{"formula": "Y-doped Ta at 850 K", "xc": "ML-r2SCAN", "ΔG_seg (bulk → GB) [eV]": -0.93}
{"formula": "glassy PbHfOx (Pb:Hf = 56:44)", "xc": "ML-r2SCAN", "remark": "a learned potential made the glass", "low-frequency dielectric constant": 21.2}